Estimates for ideal, clean interfaces

{"compound": "rhombohedral NaHoS2(0001) on a tetragonal CuInS2(101) substrate", "method": "ML-estimated r²SCAN+rVV10", "interfacial work of separation [J/m2]": 0.44}
{"compound": "cubic LiZn(100) on a hexagonal V2AlC(10-10) substrate", "method": "ML-estimated r²SCAN+rVV10", "interfacial work of separation [J/m2]": 1.9}
{"compound": "Pb(111)/Ti2N(111) stack", "method": "ML-estimated r²SCAN+rVV10", "remark": "this method has passed no lab check, and failed one on pairs that react", "interfacial work of separation [J/m2]": 1.63}
{"compound": "tetragonal TiAl(001) on an orthorhombic MoO3(100) substrate", "method": "ML-estimated r²SCAN+rVV10", "remark": "this method failed a lab check: work of separation", "interfacial work of separation [J/m2]": 4.67}
{"compound": "P4/nmm LaCuOS(001) on Fm-3m Mg2Sn(110)", "method": "ML-estimated r²SCAN+rVV10", "interfacial work of separation [J/m2]": 1.24}
{"compound": "cubic V3Sn(111) on a trigonal Ge2As2Te5(0001) substrate", "method": "ML-estimated r²SCAN+rVV10", "remark": "this method failed a lab check: work of separation", "interfacial work of separation [J/m2]": 2.55}
{"compound": "Fm-3m Ag(111) on Fd-3m ZnCr2O4(100)", "method": "ML-estimated r²SCAN+rVV10", "remark": "this method failed a lab check: work of separation", "interfacial work of separation [J/m2]": 1.24}
{"compound": "C2/m Al2O3(100) on Fd-3m ZnAl2O4(100)", "method": "ML-estimated r²SCAN+rVV10", "interfacial work of separation [J/m2]": 1.32}
{"compound": "Zn(0001) on SiC(110) (zinc blende structure)", "method": "ML-estimated r²SCAN+rVV10", "remark": "this method failed its lab check", "interfacial work of separation [J/m2]": 1.94}
{"compound": "cubic Ta(100) on an orthorhombic TiSi(001) substrate", "method": "ML-estimated r²SCAN+rVV10", "interfacial work of separation [J/m2]": 3.98}
{"compound": "orthorhombic Cr3C(001) on a tetragonal HfO2(101) substrate", "method": "ML-estimated r²SCAN+rVV10", "remark": "this method failed a lab check: work of separation", "interfacial work of separation [J/m2]": 2.59}
{"compound": "Pm-3m Cu3Au(110) on Pm-3m ErMg(110)", "method": "ML-estimated r²SCAN+rVV10", "interfacial work of separation [J/m2]": 3.27}
{"compound": "Nb(110) on Ta2O5(111) (B-type pentoxide structure)", "method": "ML-estimated r²SCAN+rVV10", "remark": "this method failed a lab check: a work of adhesion's change between two substrates", "interfacial work of separation [J/m2]": 2.14}
{"compound": "cubic YNi2(111) on a cubic YSb(100) substrate", "method": "ML-estimated r²SCAN+rVV10", "interfacial work of separation [J/m2]": 1.93}
{"compound": "cubic GaP(110) on a cubic CaTe(100) substrate", "method": "ML-estimated r²SCAN+rVV10", "interfacial work of separation [J/m2]": 0.32}
{"compound": "orthorhombic Pt3Ge2(100) on a cubic GaP(111)B substrate", "method": "ML-estimated r²SCAN+rVV10", "remark": "this method failed a lab check: work of separation", "interfacial work of separation [J/m2]": 2.26}